Predictions of a model fitted to DFT (not simulated directly):

yttrium orthoborate (space group R3m) by ML-HSE06 hybrid DFT => predicted band gap 6.28 eV
In0.3125Ga0.6875As0.25P0.75/Al0.1875Ga0.8125As0.375Sb0.625 heterojunction on AlP0.4375Sb0.5625(001) by ML-HSE06 + SOC (remark: this method failed a lab check) => Ev(first layer) - Ev(second layer) -0.57 eV
K2SrAs2O6 (space group C2/m) by ML-r2SCAN meta-GGA => hole effective mass 1.83 m_e
monolayer ZrS2 on NbSe2 by ML-r²SCAN+rVV10 => unrelaxed work of adhesion 0.25 J/m2
Ge–a-Ho0.9Mg0.1O1.45 interface by ML-r²SCAN with hybrid band edges (remark: a learned potential made the glass; this method failed a lab check; 4f levels left out) => electron injection barrier 2.50 eV
P4/mbm V3B2(201) on P2/c MgWO4(010) by ML-r²SCAN+rVV10 with HSE06 band edges (remark: this method failed a lab check) => n-SBH 0.44 eV
CuIr6O15 (copper iridium oxide) (space group P-1) by ML-HSE06 hybrid DFT => predicted band gap 0.00 eV
Ce6GaN12 (cerium gallium nitride) (space group R-3) by ML-r²SCAN+rVV10 => predicted band gap 0.00 eV
Nd3PSe3 (space group I4132) by ML-HSE06 hybrid DFT (remark: 4f levels left out) => predicted band gap 1.18 eV
Cs2BiNbO6 (space group Fm-3m) by ML-HSE06 hybrid DFT => formation energy per atom -1.66 eV atom⁻¹
a-SiO2/a-HfO2 interface with Lu–Te oxide interlayer (cation ratio 75:25) by ML-r2SCAN meta-GGA (remark: a learned potential made the glass; this method failed a lab check; the HfO2 is largely crystalline) => change in threshold voltage -0.321 V
(1-11)-oriented Na20Sr10GeSi8O36(O2)2 surface (space group P1) by ML-r2SCAN meta-GGA => surface energy 0.79 J/m2
amorphous Ta34Cu32Ga26B8 oxide by ML-r²SCAN+rVV10 (remark: a learned potential made the glass) => mass per unit volume 6.30 g/cc
Ba5P4 (barium phosphide) (space group Cmce) by ML-r²SCAN and r²SCAN+rVV10 => electronic dielectric constant 8.1
ScGa2 on GaN(10-10) by ML-r2SCAN meta-GGA => interfacial energy per unit area (γ_int) 0.63 J/m2
MnH2CInO6 (space group C2/m) by ML-r²SCAN+U (remark: without LO-TO splitting) => top zone-centre optical mode 3412 cm-1
Sc2SbTe (space group P63/mmc) by ML-r2SCAN meta-GGA => mean linear CTE at 300 K 11.8 10⁻⁶/K
amorphous In0.8Ga0.2O1.5 on AlGaAs2 by ML-r²SCAN with hybrid band edges (remark: a learned potential made the glass; this method failed a lab check) => electron injection barrier -1.73 eV
Gd6TeO12 (space group R-3) by ML-r2SCAN meta-GGA => CBM effective mass 0.80 m_e
film of crystalline Mo3AlN4 on a-HfO2 by ML-r2SCAN meta-GGA (remark: a learned potential made the glass; this method failed a lab check) => effective workfunction Φ_eff 3.79 eV
C10H12N2O2S (space group P-1) by ML-r²SCAN+rVV10 => CBM effective mass 6.0 m_e
Sc2Pt4InBe3 (space group P-4m2) by ML-r2SCAN meta-GGA => predicted band gap 0.00 eV
a-W33Co28B20Ni19 by ML-r2SCAN meta-GGA (remark: a learned potential made the glass) => energy of formation 0.10 eV atom⁻¹
amorphous Ta5Ge84S11 by ML-r²SCAN+rVV10 (remark: a learned potential made the glass) => energy of formation 0.09 eV atom⁻¹